Neural-network predictions for real and hypothetical materials (not calculations)

With ML-r2SCAN, we obtain for H2KNRa2 in No. 62 a specific heat capacity at constant volume c_V (T = 298 K) of 0.25 J g⁻¹ K⁻¹.